Q: What does ML-r²SCAN give for tetragonal BaF2 (space group P42/m) (remark: without LO-TO splitting)?
A: The highest phonon wavenumber at q = 0 (without LO–TO splitting) is 318 cm⁻¹.

Q: What does ML-r²SCAN give for LiGaF4 (space group P4/nbm) (remark: without LO-TO splitting)?
A: The highest phonon wavenumber at q = 0 (without LO–TO splitting) is 625 cm⁻¹.

Task: estimate the ML-r²SCAN result for triclinic Sr3HoNdO6 (space group P-1) (remark: without LO-TO splitting).
Answer: highest phonon wavenumber at q = 0 (without LO–TO splitting) 554 cm⁻¹

Q: What does ML-r2SCAN+rVV10 give for RaMgNiTe3 (space group P21) (remark: without LO-TO splitting)?
A: The highest phonon wavenumber at q = 0 (without LO–TO splitting) is 279 cm⁻¹.